| Formula | Space group | Theory | Estimated VBM–CBM gap [eV] |
|---|---|---|---|
| Bi4 Cd1 Te7 | P-3m1, #164 | ML-HSE06 | 0.74 |
| La5 Te4 Zn1 | I4/m, #87 | ML-HSE06 | 0.00 |
| Bi2Mg7NiO11 | Aem2 | ML-HSE06 | 2.13 |
| O4 Rb1 Sb1 Ti1 | P21/m, #11 | ML-HSE06 | 4.28 |
| O12 Rb1 Se2 V3 | P63, #173 | ML-HSE06 | 3.90 |
| RbCd4As2P | P4/mmm | ML-evGW0 | 0.84 |
| Ag2 Ba2 O3 | C2/m, #12 | ML-GW (G0W0 from r2SCAN) | 3.23 |
| Cs5 F26 O4 Sb1 W4 | P1, #1 | ML-HSE06 | 5.85 |